Output of a DFT surrogate:

Q: What does ML-r²SCAN+rVV10 with HSE06 band edges give for the Ba3In2O6(001) [I4/mmm]/MgO(100) [Fm-3m] heterojunction?
A: The conduction offset (film less substrate) is -4.3 eV.

Task: estimate the ML-r²SCAN+rVV10 with HSE06 band edges result for the InGaP2(100) [P-4m2] [zincblende (110)]/Ag3PO4(110) [P-43n] heterojunction.
Answer: conduction offset (film less substrate) 1.0 eV

Q: What does ML-r²SCAN+rVV10 with HSE06 band edges give for the InAs(110) [F-43m]/SnO2(100) [P4_2/mnm] heterojunction?
A: The conduction offset (film less substrate) is 0.2 eV.

Q: What does ML-r²SCAN+rVV10 with HSE06 band edges give for the ThSiO4(110) [I4_1/amd]/ZnGeN2(100) [Pna2_1] heterojunction?
A: The conduction offset (film less substrate) is 1.5 eV.

Task: estimate the ML-r²SCAN+rVV10 with HSE06 band edges result for the AlAs(110) [F-43m]/SrZrN2(10-14) [R-3m] heterojunction.
Answer: conduction offset (film less substrate) 1.0 eV

Task: estimate the ML-r²SCAN+rVV10 with HSE06 band edges result for the BaSe(100) [Fm-3m]/RuAs2(101) [Pnnm] heterojunction.
Answer: conduction offset (film less substrate) 0.5 eV

Q: What does ML-r²SCAN+rVV10 with HSE06 band edges give for the La2Si2O7(011) [P2_1/c]/TaSe3(001) [P2_1/m] heterojunction?
A: The conduction offset (film less substrate) is 5.3 eV.

Q: What does ML-r²SCAN+rVV10 with HSE06 band edges give for the Bi4Ge3O12(110) [I-43d]/CuGaS2(110) [I-42d] heterojunction?
A: The conduction offset (film less substrate) is 0.5 eV.

Task: estimate the ML-r²SCAN+rVV10 with HSE06 band edges result for the HfZrO4(001) [P-1] [baddeleyite (001)]/Si(100) [Fd-3m] heterojunction, coincidence cell 3.
Answer: conduction offset (film less substrate) 0.5 eV

Q: What does ML-r²SCAN+rVV10 with HSE06 band edges give for the Ba2SnO4(001) [I4/mmm]/SmSF(001) [P4/nmm] heterojunction (remark: 4f levels left out)?
A: The conduction offset (film less substrate) is 3.3 eV.

Q: What does ML-r²SCAN+rVV10 with HSE06 band edges give for the AlInAs2(001) [P-4m2] [zincblende (100)]/Sr3Sn2O7(100) [Cmcm] heterojunction?
A: The conduction offset (film less substrate) is 0.0 eV.

Task: estimate the ML-r²SCAN+rVV10 with HSE06 band edges result for Fd-3m MgSc2S4(100) on Fm-3m YN(100).
Answer: conduction offset (film less substrate) 0.1 eV